Machine-learning estimates, not calculations

| Crystal | Theory | Remark | Ideal work of separation [J m⁻²] |
|---|---|---|---|
| AgGaSe2(101)/ZnTe(100) stack | ML-predicted r2SCAN+rVV10 | - | 0.61 |
| Fm-3m Ag(111) on P6/mmm CoSn(10-10) | ML-predicted r2SCAN+rVV10 | - | 2.29 |
| ThRh3(100)/Ba3TiS5(001) stack | ML-predicted r2SCAN+rVV10 | this method failed a lab check: work of separation | 1.66 |
| Fm-3m Rh(110) on Pnma Cr3C2(001) | ML-predicted r2SCAN+rVV10 | - | 5.28 |